# Predictions of a model fitted to DFT for real and hypothetical materials (not calculations)

amorphous Hf37Al38Si25 oxide; ML-r2SCAN with HSE06's shift (remark: a learned potential made the glass; this method failed a lab check); predicted Tauc band gap: 5.93 eV